Machine-learning estimates, not calculations

crystal; symmetry; system; theory; remark; result
zinc-blende ZnTe; -; Ti diffusing interstitially, q = 0; surrogate r²SCAN; -; migration barrier 1.13 eV
CaF2; Fm-3m; Ga on Ca's site next to Li on Ca's site; surrogate HSE06; -; binding energy (positive means attraction) for (Ga_Ca–Li_Ca)^{2+} from Ga_Ca^{+} + Li_Ca^{+} 0.16 eV
hafnia; Pca2_1, #29; Y-on-Hf substitution adjacent to a W-on-Hf substitution; surrogate HSE06; shallow levels aren't counted; (4-/5-) CTL above the VBM 5.52 eV
zinc-blende boron arsenide; -; Br diffusing interstitially, q = -1; ML-HSE06; -; migration barrier 1.57 eV